A fitted model's guesses for possibly hypothetical materials

At the ML-r²SCAN+rVV10 level, 2L-SiP2S6 (remark: this method failed a lab check) shows an interlayer separation energy of 0.259 J/m².